Calculated results with some random noise added

compound	symmetry	system	functional	remark	result
zinc-blende GaAs	F-43m	S on As's site next to Sn on Ga's site	approximate HSE06	-	E$_{bind}$ (positive means attraction) for neutral defects 0.21 eV
bixbyite In$_2$O$_3$	-	defect pair of an interstitial F atom and F replacing O (F$_{i}$–F$_{O}$)	approximate HSE06	F_i can rearrange into a lower defect	E$_{bind}$ (positive means attraction) for neutral defects 2.57 eV
theta-Al$_2$O$_3$	-	oxygen–aluminum divacancy (VO–VAl)	approximate HSE06	-	E$_{bind}$ (positive means attraction) for neutral defects 7.08 eV
hexagonal La$_2$O$_3$	-	oxygen–lanthanum divacancy (VO–VLa)	approximate HSE06	the host may rearrange around v_La–v_O(+2); a lower state of v_La–v_O(+2) may be missing; the host may rearrange around v_La(0)	E$_{bind}$ (positive means attraction) for V$_{La}^{0}$ + V$_{O}^{+2}$ ⇌ (V$_{La}$-V$_{O}$)$^{+2}$ 1.16 eV
2H-MoS2	P63/mmc	Se on S's site next to interstitial H	approximate HSE06	-	E$_{bind}$ (positive means attraction) for Fermi level at the conduction band minimum -0.17 eV
zinc-blende SiGe	-	defect pair of Sn replacing Ge and B replacing Si (SnGe–BSi), ordered arrangement of the alloy atoms	approximate HSE06	B_Si–Sn_Ge(-1) can rearrange into a lower defect; B_Si(-1) can rearrange into a lower defect; Sn_Ge(0) can rearrange into a lower defect	E$_{bind}$ (positive means attraction) for Fermi level in the middle of the gap 0.16 eV
beta-Ga2O3	C2/m	In on Ga's site next to Si on Ga's site	approximate HSE06	-	E$_{bind}$ (positive means attraction) for In$_{Ga}^{0}$ + Si$_{Ga}^{+1}$ ⇌ (In$_{Ga}$-Si$_{Ga}$)$^{+1}$ 0.2 eV
m-ZrO$_2$	-	defect pair of Ta replacing Zr and Si replacing Zr (TaZr–SiZr)	approximate HSE06	-	E$_{bind}$ (positive means attraction) for Si$_{Zr}^{-1}$ + Ta$_{Zr}^{0}$ ⇌ (Si$_{Zr}$-Ta$_{Zr}$)$^{-1}$ 0.37 eV
ZnGaInO$_4$	P2/m	defect pair of an interstitial H atom and Al replacing Ga (H$_{i}$–Al$_{Ga}$), ordered arrangement of the alloy atoms	approximate HSE06	-	E$_{bind}$ (positive means attraction) for Fermi level in the middle of the gap -0.22 eV
wurtzite ZnO	-	defect pair of Si replacing Zn and Ga replacing Zn (SiZn–GaZn)	approximate HSE06	-	E$_{bind}$ (positive means attraction) for neutral defects -1.83 eV
c-Si	-	defect pair of substitutional Au and substitutional Al (AuSi–AlSi)	approximate HSE06	-	E$_{bind}$ (positive means attraction) for neutral defects 1.5 eV
wurtzite GaN	-	defect pair of S replacing N and Cd replacing Ga (SN–CdGa)	approximate HSE06	-	E$_{bind}$ (positive means attraction) for Fermi level in the middle of the gap 0.56 eV
CuAu-I ordered InGaAs2	P-4m2	C on As's site next to Sn on In's site, an ordered alloy	approximate HSE06	-	E$_{bind}$ (positive means attraction) for neutral defects 1.17 eV
c-BN	-	defect pair of a B-site vacancy and C replacing B (VB–CB)	approximate HSE06	-	E$_{bind}$ (positive means attraction) for Fermi level at the valence band maximum -0.1 eV
ZrHfO$_4$	Pc	oxygen divacancy (VO–VO), ordered arrangement of the alloy atoms	approximate HSE06	-	E$_{bind}$ (positive means attraction) for V$_{O}^{0}$ + V$_{O}^{0}$ ⇌ (V$_{O}$-V$_{O}$)$^{0}$ 0.13 eV
cubic Sc2O3	Ia-3	F on O's site next to Si on Sc's site	approximate HSE06	-	E$_{bind}$ (positive means attraction) for neutral defects 1.56 eV
4H-SiC	P63mc	Be on Si's site next to Be on Si's site	approximate HSE06	Be_Si–Be_Si can rearrange into a lower defect	E$_{bind}$ (positive means attraction) for Be$_{Si}^{-2}$ + Be$_{Si}^{-1}$ ⇌ (Be$_{Si}$-Be$_{Si}$)$^{-3}$ -0.76 eV
hafnon (HfSiO$_4$)	-	oxygen divacancy (VO–VO)	approximate HSE06	-	E$_{bind}$ (positive means attraction) for V$_{O}^{0}$ + V$_{O}^{+1}$ ⇌ (V$_{O}$-V$_{O}$)$^{+1}$ 1.53 eV
antiferrodistortive TiSrO$_3$	-	defect pair of a Sr-site vacancy and La replacing Sr (VSr–LaSr)	approximate HSE06	sensitive to the host's soft mode; the perfect host can distort, which the reference lacks	E$_{bind}$ (positive means attraction) for La$_{Sr}^{+1}$ + V$_{Sr}^{-2}$ ⇌ (La$_{Sr}$-V$_{Sr}$)$^{-1}$ -0.12 eV
sinoite (Si$_2$N$_2$O)	-	defect pair of an O-on-N antisite defect and an O-on-N antisite defect (ON–ON)	approximate HSE06	the host may rearrange around O_N–O_N(-1)	E$_{bind}$ (positive means attraction) for O$_{N}^{-1}$ + O$_{N}^{0}$ ⇌ (O$_{N}$-O$_{N}$)$^{-1}$ 1.51 eV
β-Si$_3$N$_4$	-	defect pair of C replacing Si and C replacing Si (CSi–CSi)	approximate HSE06	-	E$_{bind}$ (positive means attraction) for neutral defects -0.07 eV
zinc-blende InP	-	defect pair of S replacing P and C replacing P (SP–CP)	approximate HSE06	-	E$_{bind}$ (positive means attraction) for Fermi level in the middle of the gap 0.15 eV
2H-WS$_2$	P6$_3$/mmc	defect pair of Mo replacing W and C replacing S (MoW–CS)	approximate HSE06	-	E$_{bind}$ (positive means attraction) for C$_{S}^{-2}$ + Mo$_{W}^{0}$ ⇌ (C$_{S}$-Mo$_{W}$)$^{-2}$ 0.18 eV
wurtzite BeO	P6$_3$mc	defect pair of a Be-site vacancy and Li replacing Be (VBe–LiBe)	approximate HSE06	Li_Be–v_Be can rearrange into a lower defect	E$_{bind}$ (positive means attraction) for Li$_{Be}^{-1}$ + V$_{Be}^{-1}$ ⇌ (Li$_{Be}$-V$_{Be}$)$^{-2}$ -0.18 eV